a-Se₀.₅₉Sb₀.₂₈Ga₀.₁₃
functional: ML-r²SCAN+D3
remark: a learned potential made the glass
energy of formation per atom: -0.32 eV atom⁻¹

a-La₀.₄₇Zr₀.₂₅Mg₀.₁₄Ta₀.₁₄O₁.₇
functional: ML-r²SCAN+rVV10
remark: a learned potential made the glass
modulus of elasticity in tension: 99 GPa

amorphous Al₂O₃ with a Nb₃Si overlayer, interfacial oxygen 4.5 nm⁻²
functional: ML-r2SCAN
remark: a learned potential made the glass; this method failed a lab check
gate electrode EWF: 4.27 eV

amorphous HfO₂ with a crystalline TiN overlayer
functional: ML-r2SCAN
remark: a learned potential made the glass; this method failed a lab check
gate electrode EWF: 3.67 eV

Sr₄Hf₃ZrO₁₂ (C222, orthorhombic)
functional: ML-r2SCAN
estimated E_gap: 4.46 eV

C₁₁H₁₅Cl₆NO₃ (P2₁, monoclinic)
functional: ML-r²SCAN+rVV10
electron effective mass: 8.4 m_0

Ni(111) on ZnF2(110) (rutile structure)
functional: ML-r²SCAN+rVV10 with HSE06 band edges
n-type SBH: 1.69 eV

BaTiO₃/K₀.₅Ag₀.₅Ta₀.₇₅Sb₀.₂₅O₃ heterostructure, (001) orientation, at the in-plane lattice constant of SrTiO₃
functional: an ML model of a dielectric-dependent hybrid + SOC
remark: this method failed a lab check
VBO (BaTiO₃ relative to K₀.₅Ag₀.₅Ta₀.₇₅Sb₀.₂₅O₃): 0.35 eV